Surrogate-model predictions

## bixbyite In2O3 (Ia-3), S_O-O_i complex
estimated HSE06 results
complex binding energy with E_F at mid-gap: 1.98 eV

## rutile GeO2 (P42/mnm), 1NN complex of a single In atom replacing Ge with Zn substituting for Ge
surrogate HSE06 results
binding energy evaluated at mid-gap: -0.79 eV

## 4H-SiC, single Mn interstitial as a nearest neighbour of a single Si atom replacing C
surrogate HSE06 results
complex binding energy with E_F at mid-gap: 0.82 eV

## diamond, S on C's site next to interstitial Fe
ML-predicted HSE06 results
stabilization energy of the pair in S_C(0) + Fe_i(-1) → S_C–Fe_i(-1): 2.85 eV

## litharge-type SnO, substitutional Si on the O sublattice diffusing with a O vacancy in charge state +2
estimated r2SCAN results
migration barrier: 1.59 eV

## hexagonal La2O3, nearest-neighbour pair of a single Mn interstitial and an interstitial H atom
estimated HSE06 results
binding energy (attraction positive) for H_i(+1) + Mn_i(+2) → H_i–Mn_i(+3): -0.05 eV

## wurtzite BeO, Cl_i interstitial next to a Na atom at an interstitial site
estimated HSE06 results
binding energy with the Fermi level at mid-gap: 0.04 eV

## quartz (SiO₂) (P3₂21, no. 154), vanadium interstitial adjacent to the vanadium interstitial
surrogate HSE06 results
remark: shallow levels aren't counted
transition level below conduction band (+2/+1): 3.89 eV

## crystalline InGaZnO4, with Ga and Zn ordered in rows, complex of P in place of one In atom and Ti substituting for Ga
ML-predicted HSE06 results
binding energy, neutral complex from neutral partners: 0.26 eV

## silicon, Fe_i interstitial paired with a H_i interstitial
ML-estimated HSE06 results
binding energy for E_F pinned at the valence band's top: -0.02 eV

## Si3N4 (P63/m), vanadium migration by the interstitial mechanism, β-phase, charge +1
estimated r²SCAN results
migration barrier: 0.62 eV

## monoclinic ZrO2, first-neighbour pair formed by a single Mg atom replacing Zr and Zr at an interstitial site
ML-estimated HSE06 results
binding energy of the neutral pair: 7.8 eV

## InP (F-43m), Nb migration by the interstitial mechanism, zinc-blende, charge +1
ML-predicted r2SCAN results
rate-limiting migration barrier: 1.14 eV

## diamond-cubic Ge (Fd-3m), Pt in place of one Ge atom next to substitutional Sn on the Ge sublattice
ML-estimated HSE06 results
binding energy (Fermi level at mid-gap): 0.18 eV

## polar orthorhombic HfO2 (Pca21), Cd in place of one Hf atom next to N replacing an O atom
ML-predicted HSE06 results
energy lowering upon pairing, Cd_Hf(0) + N_O(+3) → Cd_Hf–N_O(+3): 3.26 eV

## α-Al2O3 (R-3c), single I atom replacing O and a single Cd atom replacing Al side by side
ML-HSE06 results
remark: shallow levels aren't counted
transition level for 0/-2 relative to the VBM: 7.66 eV